Surrogate-model predictions

According to ML-predicted HSE06, the (F$_{\mathrm{O}}$ + Cd$_{\mathrm{Si}}$) complex in hafnon (hafnium orthosilicate) (remark: shallow levels aren't counted) has a (2+/+) CTL above the VBM of 0.2 eV.

According to ML-predicted HSE06, Ca on Ga's site next to Mo on Ga's site in beta-Ga2O3 in C2/m has a pairing energy (isolated defects minus complex) for Fermi energy at mid-gap of 0.88 eV.

At the surrogate HSE06 level, the complex formed by a vanadium interstitial and a Li-on-La substitution in A-type lanthana (remark: shallow levels aren't counted) shows a (2-/3-) CTL above the VBM of 5.02 eV.

At the estimated HSE06 level, the (V$_{\mathrm{Ti}}$ + P$_{\mathrm{O}}$) complex in rutile (titania) (remark: shallow levels aren't counted) shows a (3+/+) CTL above the VBM of 1.65 eV.

According to ML-predicted HSE06, the (V$_{\mathrm{In}}$ + Ca$_{\mathrm{In}}$) complex in bixbyite indium(III) oxide (remark: shallow levels aren't counted) has a (0/-) CTL below the CBM of 1.12 eV.

According to surrogate HSE06, the (Fe$_{\mathrm{i}}$ + Al$_{\mathrm{Si}}$) complex in 4H-silicon carbide in #186 (remark: shallow levels aren't counted) has a (0/-) CTL above the VBM of 2.72 eV.

According to ML-predicted HSE06, the (Ga$_{\mathrm{Al}}$ + C$_{\mathrm{Al}}$) complex in theta-aluminum oxide in #12 has a pairing energy (isolated defects minus complex) for (C$_{\mathrm{Al}}$–Ga$_{\mathrm{Al}}$)$^{2-}$ from C$_{\mathrm{Al}}^{2-}$ + Ga$_{\mathrm{Al}}^{0}$ of 0.15 eV.

At the ML-predicted HSE06 level, the (Sc$_{\mathrm{Hf}}$ + As$_{\mathrm{Hf}}$) complex in polar orthorhombic hafnia in #29 shows a pairing energy (isolated defects minus complex) for neutral defects of 3.23 eV.

According to ML-predicted HSE06, the (N$_{\mathrm{O}}$ + Be$_{\mathrm{Si}}$) complex in α-quartz silicon dioxide in #154 has a pairing energy (isolated defects minus complex) for (Be$_{\mathrm{Si}}$–N$_{\mathrm{O}}$)$^{-}$ from Be$_{\mathrm{Si}}^{-}$ + N$_{\mathrm{O}}^{0}$ of 1.72 eV.

At the ML-predicted HSE06 level, the (Si$_{\mathrm{Y}}$ + La$_{\mathrm{Y}}$) complex in cubic yttria in #206 shows a pairing energy (isolated defects minus complex) for (La$_{\mathrm{Y}}$–Si$_{\mathrm{Y}}$)$^{3-}$ from La$_{\mathrm{Y}}^{-}$ + Si$_{\mathrm{Y}}^{2-}$ of 0.31 eV.

According to ML-estimated HSE06, Au on Si's site next to Au on Si's site in diamond cubic Si in Fd-3m has a pairing energy (isolated defects minus complex) for Fermi energy at the valence band edge of 1.26 eV.

At the estimated HSE06 level, Sb migration by the interstitial mechanism in Cu2O in Pn-3m (cuprite, charge +3) shows a migration barrier of 0.86 eV.

At the ML-estimated HSE06 level, the (Sn$_{\mathrm{Al}}$ + Mo$_{\mathrm{Al}}$) complex in AlN (aluminum nitride) shows a pairing energy (isolated defects minus complex) for Fermi energy at mid-gap of -0.43 eV.

At the surrogate HSE06 level, the (K$_{\mathrm{Hf}}$ + C$_{\mathrm{Zr}}$) complex in ordered Hf$_{0.5}$Zr$_{0.5}$O$_{2}$ in #7 (modeled as an ordered alloy) shows a pairing energy (isolated defects minus complex) for (C$_{\mathrm{Zr}}$–K$_{\mathrm{Hf}}$)$^{-}$ from C$_{\mathrm{Zr}}^{0}$ + K$_{\mathrm{Hf}}^{-}$ of 2.13 eV.

At the ML-estimated HSE06 level, the (Cr$_{\mathrm{i}}$ + V$_{\mathrm{N}}$) complex in GaN (gallium(III) nitride) shows a pairing energy (isolated defects minus complex) for (V$_{\mathrm{N}}$–Cr$_{\mathrm{i}}$)$^{2+}$ from V$_{\mathrm{N}}^{+}$ + Cr$_{\mathrm{i}}^{+}$ of 0.77 eV.

According to ML-estimated HSE06, the (H$_{\mathrm{i}}$ + S$_{\mathrm{N}}$) complex in β-silicon nitride (remark: shallow levels aren't counted) has a (0/2-) CTL above the VBM of 5.2 eV.